Estimates from a network trained on simulations for materials that may not exist.

We ran ML-r2SCAN+rVV10 on C15H19SeO4 (P-1) and found that its electron effective mass m* is 8 m0. When a neutral S vacancy in CdS (F-43m) (S-rich) is calculated with ML-r2SCAN meta-GGA, the formation energy is 3.0 eV.